Approximate values from a learned model (not calculations):

Crystal; Symmetry; Case; Functional; Remark; Result
Ra2Sr2Sc2TaNbO12; P-1; -; ML-r2SCAN; without LO-TO splitting; highest phonon wavenumber at q = 0 (without LO–TO splitting) 831 cm^-1
ZrSn3O8; P-421m; -; ML-r2SCAN; -; hole mass 2.24 m0
Cu6Sn4SbMo15As11; #8; -; ML-PBEsol; -; estimated band gap E_g 0.00 eV
Pr3SbO6; #2; -; ML-HSE06; -; high-frequency dielectric constant 4.06
Ba2ZnSn3WO11; P1; (110) surface, from the bulk band edges; ML-HSE06; -; ionization potential (IP) 4.54 eV
Ru; #194; single aluminum impurity atom; ML-r2SCAN; -; solution enthalpy referenced to the pure solute element -0.64 eV
D8m W5Si3; -; -; ML-PBEsol; -; ρ(300 K) 49 uOhm cm
Ir2Al3; R-3m; (01-12) surface; ML-r²SCAN+rVV10; -; workfunction 4.52 eV
C10H20ClNO3; #9; -; ML-r2SCAN; -; r2SCAN high-frequency relative permittivity 2.36
In0.5Al0.0625Ga0.4375As/CdS0.375Se0.625 on In0.8125Al0.1875P(001); -; -; ML-HSE06 + SOC; this method failed a lab check; conduction band offset of the second layer with respect to the first layer -0.17 eV
Ba4NdSmSb2O12; P21/c; at 300 K; ML-r2SCAN; -; isotopically pure κ_ph 1.47 W m⁻¹ K⁻¹
Y6Mg9Al7Cu2Rh2; #174; -; ML-r2SCAN; -; estimated band gap E_g 0.00 eV
Sr3AlIn9Ag; #160; -; ML-r2SCAN; -; formation energy per atom -0.35 eV atom⁻¹
amorphous Hf0.8Sn0.2O2 on Ge; -; -; ML-r²SCAN with hybrid band edges; "a learned potential made the glass; this method failed a lab check"; conduction band offset (insulator relative to the semiconductor) 1.85 eV
Ti3Te4; #12; (100) slab; an ML model of the study of adsorption in HSE06 (starting from r²SCAN's structures); -; adsorption energy E_ads of OH calculated with the HSE06 hybrid functional -1.32 eV
Mg3Al3TeAs3Se2; P-1; -; ML-r²SCAN+rVV10; -; average LTC at 300 K excluding isotope scattering, from r2SCAN Boltzmann transport calculations 10.1 W m⁻¹ K⁻¹
NiAl9; #123; -; ML-r2SCAN; -; estimated band gap E_g 0.00 eV
trigonal La2O3(0001) covered by tetragonal CuBSe2(101); -; -; ML-r²SCAN+rVV10; this method failed a lab check; W_sep 0.81 J m⁻²
a-Ti-Si-La-O (cation ratio Ti:Si:La = 51:32:17); -; -; ML-r2SCAN; a learned potential made the glass; form. energy -3.10 eV atom⁻¹
BaInSn; #156; -; ML-r2SCAN; -; Drude plasma frequency 3.26 eV
SrTe6Zn; #123; -; ML-r2SCAN; -; compression modulus 36.3 GPa
Cd2ZnTe3; Cc; at 300 K; ML-r²SCAN+rVV10; -; isotopically pure κ_ph 4.1 W m⁻¹ K⁻¹
Mn4ZnGaFeO8; #1; -; ML-r²SCAN+U and HSE06; -; static dielectric constant κ 10.1
MgHfN2; #2; -; ML-GW (G₀W₀@HSE06); -; estimated band gap E_g 2.62 eV